Surrogate-model predictions

Within ML-estimated r²SCAN+rVV10, F-43m ScNiSb(110)/I4/mmm Ba2ZrO4(001) is found to have an ideal work of separation (W_sep) of 1.28 J m-2. F-43m boron arsenide (100)/Cmcm calcium sulfate (010) was studied in ML-estimated r²SCAN+rVV10, where its ideal work of separation (W_sep) equals 0.35 J m-2. Within ML-estimated r²SCAN+rVV10, copper(111) on top of lithium phosphate (010) (remark: this method failed a lab check: a work of adhesion's change between two substrates) is found to have a separation work of 0.64 J m-2. P-6m2 molybdenum monocarbide (11-20)/Pm-3m scandium trialuminide (111) was studied in ML-estimated r²SCAN+rVV10, where its ideal work of separation (W_sep) equals 3.97 J m-2. R-3m Bi(01-15) on R-3c Al2O3(01-12) was studied in ML-estimated r²SCAN+rVV10 (remark: this method failed a lab check: work of separation), where its ideal work of separation (W_sep) equals 0.37 J m-2. I4/mcm pentamolybdenum trisilicide (110)/F-43m TiPtGe(110) was studied in ML-estimated r²SCAN+rVV10 (remark: this method failed a lab check: work of separation), where its ideal work of separation (W_sep) equals 3.83 J m-2. Within ML-estimated r²SCAN+rVV10, I4/mmm molybdenum disilicide (101)/Cmcm indium vanadate (010) (remark: this method failed a lab check: work of separation) is found to have an ideal work of separation (W_sep) of 1.72 J m-2. Pm-3n Nb3Te(111)/Fm-3m copper(110) was studied in ML-estimated r²SCAN+rVV10, where its ideal work of separation (W_sep) equals 3.89 J m-2. P63/mmc neodymium(0001)/P6/mmm magnesium diboride (0001) was studied in ML-estimated r²SCAN+rVV10, where its ideal work of separation (W_sep) equals 4.43 J m-2. P6/mmm NbAu2(10-10) on F-43m ZnSe(111)A was studied in ML-estimated r²SCAN+rVV10 (remark: this method failed a lab check: work of separation), where its ideal work of separation (W_sep) equals 2.14 J m-2. P6322 nickel nitride (10-11)/Pnma SrCaSi(100) was studied in ML-estimated r²SCAN+rVV10 (remark: this method failed a lab check: work of separation), where its ideal work of separation (W_sep) equals 2.47 J m-2. P42/mnm RuO2(101) on Fm-3m HgF2(100) was studied in ML-estimated r²SCAN+rVV10 (remark: this method failed a lab check: work of separation), where its ideal work of separation (W_sep) equals 1.82 J m-2.